{"compound": "trigonal Ni2LaBaAs2(10-10) surface", "space_group": "P-3m1, No. 164", "method": "ML-r²SCAN", "work function [eV]": 3.29}
{"compound": "Ga2P3O9F3", "space_group": "P63/m", "system": "(10-11) surface, from the bulk band edges", "method": "ML-r²SCAN", "ionization energy [eV]": 9.17}
{"compound": "rhombohedral YBa2SbO6(10-14) surface", "space_group": "R-3, No. 148", "method": "ML-r²SCAN+rVV10", "ionization energy [eV]": 5.57}
{"compound": "Na3P", "space_group": "P63/mmc", "system": "(10-10) surface", "method": "ML-r²SCAN", "surface energy [J/m2]": 0.37}
{"compound": "a-La87N13 (ρ = 2.224 g/cm³)", "method": "ML-r²SCAN+rVV10", "remark": "a learned potential made the glass", "formation energy [eV/atom]": -0.26}
{"compound": "monoclinic NiNbHfSi2", "space_group": "C2/m, No. 12", "method": "ML-r²SCAN", "plasma frequency [eV]": 2.78}
{"compound": "hexagonal ordered Cs1.5Rb0.5TiO3", "space_group": "P6_3/mcm, No. 193", "method": "ML-r²SCAN", "electronic permittivity by r2SCAN": 3.40}
{"compound": "tetragonal SnO2", "space_group": "P4_2/mnm, No. 136", "system": "Cr-on-Sn substitution", "method": "ML-HSE", "remark": "further charges may be stable", "transition level above valence band (+1/0) [eV]": 0.67}
{"compound": "cubic AlAs", "space_group": "F-43m, No. 216", "system": "Al on the As site, Δμ at the growth limit of lowest defect ΔHf", "method": "ML-r²SCAN+rVV10 with HSE06 band edges", "remark": "further charges may be stable", "formation energy with Fermi level in mid gap [eV]": 3.13}
{"compound": "NbS2/1L GeS junction", "method": "ML-r²SCAN+rVV10", "unrelaxed work of separation [J/m²]": 0.40}
{"compound": "triclinic Pd6Ni4Rb", "space_group": "P1, No. 1", "system": "neutral Ni vacancy, in the nickel-rich limit", "method": "ML-r²SCAN", "defect formation energy [eV]": 0.62}
{"compound": "hexagonal In5KSb6P2(0001) surface", "space_group": "P6_3/mmc, No. 194", "system": "from the bulk band edges", "method": "ML-r²SCAN", "ionization energy [eV]": 2.51}
{"compound": "trigonal Sc4Bi2N3", "space_group": "P-3, No. 147", "method": "ML-r²SCAN", "predicted band gap [eV]": 0.00}
{"compound": "SrMg14MnO16", "space_group": "P4/mmm", "method": "ML-r²SCAN+U", "mean electron mass [m_e]": 0.37}
{"compound": "Ce2MgGe2", "space_group": "P4/mbm", "method": "ML-r²SCAN", "shear modulus [GPa]": 48.2}
{"compound": "a-Si62P33S5", "method": "ML-r²SCAN+rVV10", "remark": "a learned potential made the glass", "formation energy [eV/atom]": -0.01}
{"compound": "monoclinic UCe2Rb2S6", "space_group": "C2/m, No. 12", "method": "ML-r²SCAN and r²SCAN+rVV10", "static permittivity": 10.7}
{"compound": "tetragonal PtBa5Se4", "space_group": "I4/mmm, No. 139", "method": "ML-HSE", "predicted band gap [eV]": 2.11}
{"compound": "monoclinic V8Ti2HfC2N4", "space_group": "C2/m, No. 12", "system": "interstitial N diffusion, path: the easiest", "method": "ML-r²SCAN on a learned potential's paths", "migration barrier [eV]": 2.27}
{"compound": "Fe59Ta18La23 metallic glass", "method": "ML-r²SCAN", "remark": "a learned potential made the glass", "formation energy [eV/atom]": 0.20}
{"compound": "tetragonal ThCeO4", "space_group": "I4_1/amd, No. 141", "method": "ML-r²SCAN+rVV10", "mean electron mass [m_e]": 9.9}
{"compound": "a-Sb18As17S43Se22", "method": "ML-r²SCAN+D3", "remark": "a learned potential made the glass", "predicted gap without tail states [eV]": 1.63}
{"compound": "tetragonal Ni2CaSi2", "space_group": "I4/mmm, No. 139", "system": "neutral Ca vacancy, in the calcium-rich limit", "method": "ML-r²SCAN", "defect formation energy [eV]": 3.71}
{"compound": "tetragonal InCrSc2C", "space_group": "P4/mmm, No. 123", "method": "ML-r²SCAN, quasi-harmonic to first order", "mean linear thermal expansion at 300 K by r2SCAN [10⁻⁶/K]": 8.6}